Estimates for ideal, clean interfaces

{"formula": "triclinic HfZrO4(110) [baddeleyite (110)] on a zircon-type TaBO4(110) substrate", "xc": "ML-r2SCAN+rVV10", "separation work [J m⁻²]": 1.4}
{"formula": "hexagonal Sc5Si3(0001) on a rhombohedral NaErS2(0001) substrate", "xc": "ML-r2SCAN+rVV10", "remark": "this method failed a lab check: work of separation", "separation work [J m⁻²]": 1.6}
{"formula": "La(001) on ZnO(10−10) (wurtzite type)", "xc": "ML-r2SCAN+rVV10", "remark": "this method failed a lab check: a work of adhesion's change between two substrates", "ideal work of separation (W_sep) [J m⁻²]": 1.9}
{"formula": "P63/mmc Ti2AlC(0001) on Pnma Cr3C2(001)", "xc": "ML-r2SCAN+rVV10", "separation work [J m⁻²]": 4.8}
{"formula": "Al(001) on Ga2O3(100) (β-gallia structure)", "xc": "ML-r2SCAN+rVV10", "remark": "this method failed a lab check: a work of adhesion's change between two substrates", "ideal work of separation (W_sep) [J m⁻²]": 0.7}
{"formula": "Pt(001) on S-terminated Ti2SC(0001) (211 MAX type)", "xc": "ML-r2SCAN+rVV10", "remark": "this method has passed no lab check, and failed one on pairs that react", "ideal work of separation (W_sep) [J m⁻²]": 2.3}
{"formula": "hexagonal Nb5N6(0001) on a tetragonal PdHg(110) substrate", "xc": "ML-r2SCAN+rVV10", "separation work [J m⁻²]": 2.4}
{"formula": "anti-ThCr2Si2-type Gd2BiO2(001) on an orthorhombic Sb2S3(101) substrate", "xc": "ML-r2SCAN+rVV10", "remark": "this method failed a lab check: work of separation", "separation work [J m⁻²]": 2.3}
{"formula": "tetragonal Pr2O2Te(101) on a tetragonal Bi2O2Te(101) substrate", "xc": "ML-r2SCAN+rVV10", "separation work [J m⁻²]": 1.3}
{"formula": "cubic Fe(100) on a layered antiperovskite Na4OI2(001) substrate", "xc": "ML-r2SCAN+rVV10", "remark": "this method failed a lab check: work of separation", "separation work [J m⁻²]": 0.4}
{"formula": "cubic TmAu(111) on an α-Ga(111) substrate", "xc": "ML-r2SCAN+rVV10", "separation work [J m⁻²]": 2.5}
{"formula": "rutile IrO2(110) on a bcc V(110) substrate", "xc": "ML-r2SCAN+rVV10", "separation work [J m⁻²]": 5.6}
{"formula": "bcc Nb(100) on a tetragonal YPO4(110) substrate", "xc": "ML-r2SCAN+rVV10", "remark": "this method failed a lab check: work of separation", "separation work [J m⁻²]": 1.3}
{"formula": "cubic ZrC(100) on an orthorhombic ZrSi(111) substrate", "xc": "ML-r2SCAN+rVV10", "separation work [J m⁻²]": 2.3}
{"formula": "hexagonal Ho(10-10) on an orthorhombic NiSi(011) substrate", "xc": "ML-r2SCAN+rVV10", "separation work [J m⁻²]": 3.9}
{"formula": "hexagonal Nb2GaC(0001) on an orthorhombic BaAu2P4(001) substrate", "xc": "ML-r2SCAN+rVV10", "remark": "this method failed a lab check: work of separation", "separation work [J m⁻²]": 3.8}